Machine-learning estimates, not calculations

- diamond-cubic Ge (Fd-3m), substitutional Si paired with a C interstitial defect ($\mathrm{Si_{Ge}}$–$\mathrm{C_{i}}$): ML-estimated HSE06 binding energy (Fermi energy at the conduction band edge, energy released on pairing) 0.44 eV
- zinc-blende ZnS (F-43m), Hf replacing Zn paired with a Cr interstitial defect ($\mathrm{Hf_{Zn}}$–$\mathrm{Cr_{i}}$): ML-HSE06 binding energy (neutral defects, energy released on pairing) 0.85 eV
- anatase TiO$_2$ (I4$_1$/amd), C replacing O paired with Mg replacing Ti ($\mathrm{C_{O}}$–$\mathrm{Mg_{Ti}}$): ML-HSE06 binding energy (neutral defects, energy released on pairing) 4.9 eV
- θ-Al$_2$O$_3$ (C2/m), Si replacing Al paired with Ta replacing Al ($\mathrm{Si_{Al}}$–$\mathrm{Ta_{Al}}$): ML-predicted HSE06 binding energy ($\mathrm{Si_{Al}}$ (q = 0) + $\mathrm{Ta_{Al}}$ (q = 0) ⇌ ($\mathrm{Si_{Al}}$–$\mathrm{Ta_{Al}}$) (q = 0), energy released on pairing) 0.88 eV
- rhombohedral LaAlO3 (R-3c), Zn on La's site next to a vacancy of La: ML-estimated HSE06 binding energy ($\mathrm{Zn_{La}}$ (q = 0) + $\mathrm{v_{La}}$ (q = 0) ⇌ ($\mathrm{Zn_{La}}$–$\mathrm{v_{La}}$) (q = 0), energy released on pairing) 0.98 eV
- zinc-blende ZnSe (F-43m), Al replacing Zn paired with C replacing Se ($\mathrm{Al_{Zn}}$–$\mathrm{C_{Se}}$): estimated HSE06 binding energy ($\mathrm{Al_{Zn}}$ (q = +1) + $\mathrm{C_{Se}}$ (q = -2) ⇌ ($\mathrm{Al_{Zn}}$–$\mathrm{C_{Se}}$) (q = -1), energy released on pairing) 1.32 eV
- zinc-blende GaAs, N replacing As paired with a F interstitial defect ($\mathrm{N_{As}}$–$\mathrm{F_{i}}$): ML-predicted HSE06 binding energy ($\mathrm{N_{As}}$ (q = 0) + $\mathrm{F_{i}}$ (q = -1) ⇌ ($\mathrm{N_{As}}$–$\mathrm{F_{i}}$) (q = -1), energy released on pairing) 0.34 eV
- c-In$_2$O$_3$, Ge replacing In paired with Se replacing O ($\mathrm{Ge_{In}}$–$\mathrm{Se_{O}}$): ML-estimated HSE06 binding energy ($\mathrm{Ge_{In}}$ (q = +1) + $\mathrm{Se_{O}}$ (q = 0) ⇌ ($\mathrm{Ge_{In}}$–$\mathrm{Se_{O}}$) (q = +1), energy released on pairing) 0.41 eV
- monoclinic ZnGaInO$_4$ (P2/m), missing Ga atom paired with an O interstitial ($\mathrm{v_{Ga}}$–$\mathrm{O_{i}}$), ordered alloy structure: ML-predicted HSE06 binding energy (neutral defects, energy released on pairing) 1.54 eV
- diamond cubic Si, Cl interstitial defect paired with a Fe interstitial defect ($\mathrm{Cl_{i}}$–$\mathrm{Fe_{i}}$): ML-predicted HSE06 binding energy ($\mathrm{Cl_{i}}$ (q = +1) + $\mathrm{Fe_{i}}$ (q = 0) ⇌ ($\mathrm{Cl_{i}}$–$\mathrm{Fe_{i}}$) (q = +1), energy released on pairing) 0.61 eV
- monoclinic ZrHfO$_4$ (Pc), P replacing Zr paired with Si replacing Hf ($\mathrm{P_{Zr}}$–$\mathrm{Si_{Hf}}$), ordered alloy structure: surrogate HSE06 binding energy (neutral defects, energy released on pairing) 0.71 eV
- 4H-SiC, Ag replacing C paired with P replacing Si ($\mathrm{Ag_{C}}$–$\mathrm{P_{Si}}$): ML-predicted HSE06 binding energy ($\mathrm{Ag_{C}}$ (q = -1) + $\mathrm{P_{Si}}$ (q = +1) ⇌ ($\mathrm{Ag_{C}}$–$\mathrm{P_{Si}}$) (q = 0), energy released on pairing) 1.65 eV